Rough figures, taken from calculations and perturbed at random

At the approximate r2SCAN level, Mg migration by the vacancy mechanism in Y2O3 [Ia-3] (bixbyite, on Y's site, paired with a vacancy of Y, charge -4) (remark: The guest and the vacancy have formal charges of one sign, so they may repel, and be kept together only by the definition) shows a migration barrier (in all three dimensions) of 2.34 eV. According to approximate r2SCAN, migration of the Ta interstitial in wurtzite BeO (+5 charge state) (remark: r2SCAN's barrier changed by +0.32 eV from the smaller supercell to the larger, so it may not be converged in the cell's size; In r2SCAN another form that isn't compact lies up to 0.2 eV below the one that the barrier counts from) has a migration barrier (within the (0 0 1) plane) of 2.34 eV. According to approximate r2SCAN, migration of the S interstitial in monoclinic ZrO₂ (-2 charge state) (remark: r2SCAN's barrier changed by +0.90 eV from the smaller supercell to the larger, so it may not be converged in the cell's size; The r2SCAN search in 240 sites also met a path whose top is at only about 1.1 eV) has a migration barrier (within the (1 0 0) plane) of 1.97 eV. At the approximate HSE06 level, Ge migration by the interstitial mechanism in WS2 [P63/mmc] (bulk 2H, charge +2) (remark: r2SCAN's barrier changed by -0.18 eV from the smaller supercell to the larger, so it may not be converged in the cell's size) shows a migration barrier (within the (0 0 1) plane) of 1.48 eV. At the approximate r2SCAN level, Na migration by the interstitial mechanism in GeO2 [P3121] (α-quartz, charge +1) (remark: 1 of the search's elastic bands or relaxations gave no result, which could hide a lower path) shows a migration barrier (along [0 0 1]) of 0.22 eV. According to approximate r2SCAN, migration of the Cr interstitial in 3C-SiC (+1 charge state, unpaired electrons: 5) has a migration barrier (in all three dimensions) of 2.81 eV. At the approximate r2SCAN level, migration of the Na interstitial in hexagonal La₂O₃ (+1 charge state) shows a migration barrier (within the (0 0 1) plane) of 1.59 eV.